ML-r²SCAN gives Sn3Hg7TeSe6 (space group Fmm2) a plasma energy ħω_p of 1.04 eV. ML-r2SCAN+rVV10 predicts that the Ta2Pd3Te5 homobilayer (remark: this method failed a lab check) has a work of adhesion of 0.355 J/m^2. ML-r²SCAN gives the Sm–CdZnTe2(110) interface an areal energy density of the interface of -2.28 J/m^2. ML-r²SCAN predicts that IrBi4O9 (space group R3, rhombohedral) (remark: without LO-TO splitting) has a highest Γ-point phonon frequency of 676 cm⁻¹. ML-r2SCAN+rVV10 predicts that P6222 NbSi2(10-10) on P63cm YInO3(11-20) (remark: this method failed a lab check) has an interfacial work of separation of 2.18 J/m^2. ML-r2SCAN+rVV10 predicts that Ag3Ca (space group P21/m, monoclinic) has a plasma energy ħω_p of 5.22 eV. ML-HSE06 predicts that AuSm3O6 (space group P-1, triclinic) has an ε_∞ of 4.40. ML-r2SCAN with HSE06 band edges gives the point defect Cu_C in C8H6BrNS (space group P212121, orthorhombic) (remark: further charges may be stable) a (+1/0) charge transition level above the VBM of 0.73 eV. ML-HSE06+SOC gives In0.6875Ga0.3125As/Al0.25Ga0.75Sb on GaSb(001) (remark: this method failed a lab check) a valence band offset of In0.6875Ga0.3125As with respect to Al0.25Ga0.75Sb of -0.35 eV. ML-r2SCAN+rVV10 gives LaSbAl2As4 (space group Pmn21, orthorhombic) a bulk modulus B_0 of 62 GPa. ML-r2SCAN+rVV10 with HSE06 band edges gives the point defect Zr_In in InCuTe2 (space group I-42d, tetragonal) (at the allowed chemical potentials that minimize its formation energy) (remark: further charges may be stable) a midgap formation energy of 1.43 eV. ML-r2SCAN+rVV10 with HSE06 band edges predicts that P4/mmm MnPt(101) on Fm-3m SrTe(100) (remark: this method failed a lab check) has an n-type Schottky barrier height of 0.72 eV.